Rough figures, taken from calculations and perturbed at random.

Turning to crystalline Hf3AlC4 on amorphous Al2O3 with 2 O/nm² between them (remark: a learned potential made the glass), the approximate DFT-r2SCAN unrelaxed work of separation amounts to 3.46 J/m².
For beryllium substituted for aluminum or gallium at the interface between Al0.25Ga0.75N and the GaN(0001) substrate (2.85 x 10^14 cm^-2), the E(solute at interface) − E(solute in bulk Al0.25Ga0.75N) expected from approximate DFT-HSE06 is -0.1 eV.
Note that the approximate DFT-r2SCAN activation energy of diffusion for migration of the Nb(Ir)–Vac(Ir) pair in fcc iridium is 4.5 eV.
We consider P-3m1 Sb2Te(0001) on C2/c Nb2O5(100) (remark: this method failed a lab check: work of separation), for which the approximate r²SCAN+rVV10 interface separation energy is about 0.35 J/m².
Density functional theory with approximate DFT-HSE06 puts the ΔE_m for migration in the (0 0 1) plane for interstitial Cu (Cu(i)) diffusion in hexagonal lanthanum sesquioxide (q=+1) at about 0.8 eV.
For Si in place of Al or Ga at the interface of Al0.5Ga0.5As on GaAs(001) (1.56×10¹⁴ per cm²), we find the approximate DFT-HSE06 impurity transfer energy from bulk GaAs to bulk Al0.5Ga0.5As to be -0.12 eV.
For a defect pair of a H interstitial defect and an O interstitial in α-aluminum(III) oxide, approximate PBE0 gives the E_bind (energy released on pairing) for H(i)^1+ + O(i)^2- -> (H(i)-O(i))^1- as about 2.2 eV.
According to approximate r²SCAN (Ansatz, on a learned potential's structure, grain ang: 18, mesh ang: 48), the E_seg per defect for the Si-doped W Σ3(112) GB (substitution at the open site) equals about -0.77 eV.
Q: What is the approximate DFT-r2SCAN grain-boundary segregation free energy ΔG_seg for the Ru host with Te solute at T = 400 K? A: about -1.07 eV.
The approximate DFT-r2SCAN prediction for the E(solute at interface) − E(solute in bulk Al0.5Ga0.5As) of magnesium substituted for aluminum or gallium at the interface between Al0.5Ga0.5As and the GaAs(001) substrate (0.78 x 10^14 cm^-2) is -0.12 eV.
If you need the E(d = 4.56 Å) − E(nearest pair) for q = +1 (lowest found) for a defect pair of a Li dopant on a Zn site and a Si dopant on a Zn site in zincite (zinc monoxide), approximate DFT-r2SCAN gives about 0.25 eV.
Based on approximate DFT-r2SCAN, the segregation energy from bulk Ge for Ge on (110) Si with Te substitution for either Ge or Si at the interface (1.59 x 10^14 cm^-2) is estimated at about 0.08 eV.
In the case of Bi2SiO5(100) (Cmc21) grown on YTaO4(001) (P2/c), the E_v(Bi2SiO5) - E_v(YTaO4) from approximate r²SCAN+rVV10 with HSE06 band edges is 0.02 eV.
If you need the Schottky barrier height for holes for Ca/InAlAs2(110) (remark: this method failed a lab check: a barrier's change between two contacts on one III–V crystal; this method failed a lab check: a barrier's change between two nitrides or other such compounds on Si or Ge), approximate r²SCAN with HSE06 band edges gives about 1.95 eV.
As for migration of the Ge(W)–Vac(W) pair in bcc wolfram, the 3D migration barrier with approximate DFT-r2SCAN comes out at about 2.3 eV.
Modelling a defect pair of a Zr dopant on a Hf site and a Cu interstitial defect in monoclinic hafnium(IV) oxide (#14) with approximate DFT-r2SCAN, one finds that the (1+/1-) defect level above the top of the valence band is about 3.80 eV.
Approximate PBE0 | interstitial O next to interstitial O in beta-Ga2O3 (C2/m) | (0/2-) defect level above the top of the valence band | 3.32 eV
